Estimated by a model fitted to DFT

With ML-predicted r2SCAN+rVV10, we obtain for hexagonal ZnS(0001)B covered by trigonal Ni2In3(0001) (remark: this method failed a lab check: work of separation) a work of separation of 0.7 J/m². Calculations on hexagonal Ru(10-11) covered by cubic ScPt3(100) with ML-predicted r2SCAN+rVV10 yield a work of separation of 4.5 J/m². Calculations on orthorhombic PdGe(111) covered by hcp Os(10-10) with ML-predicted r2SCAN+rVV10 yield a work of separation of 3.9 J/m². Calculations on cubic TiCoSb(110) covered by tetragonal Ba2ZnN2(110) with ML-predicted r2SCAN+rVV10 yield a work of separation of 1.7 J/m². With ML-predicted r2SCAN+rVV10, we obtain for cubic C(100) covered by hexagonal NiAs(10-11) (remark: this method failed a lab check: work of separation) a work of separation of 3.6 J/m². Calculations on trigonal BaSb2O6(10-11) covered by α-Ti3AlC2(0001) with ML-predicted r2SCAN+rVV10 (remark: this method failed a lab check: work of separation) yield a work of separation of 5.4 J/m². Calculations on tetragonal TiAl3(112) covered by B2 TiTc(110) with ML-predicted r2SCAN+rVV10 yield a work of separation of 4.4 J/m². With ML-predicted r2SCAN+rVV10, we obtain for I41md NbP(001) on Fm-3m NaBr(100) (remark: this method failed a lab check: work of separation) a work of separation of 0.7 J/m². Calculations on the Ni(001)/IrO2(101) (rutile type) interface with ML-predicted r2SCAN+rVV10 (remark: this method has passed no lab check, and failed one on pairs that react) yield a work of separation of 3.5 J/m². With ML-predicted r2SCAN+rVV10, we obtain for cubic HfC(100) covered by D0a TaNi3(010) a work of separation of 3.6 J/m². Calculations on P-3m1 SiTe2(0001) on Fm-3m Co2MnSi(111) with ML-predicted r2SCAN+rVV10 yield a work of separation of 3.1 J/m². Calculations on the NiAl(110)/CaMoO4(112) (scheelite type) interface with ML-predicted r2SCAN+rVV10 (remark: this method failed a lab check: a work of adhesion's change between two substrates) yield a work of separation of 0.6 J/m².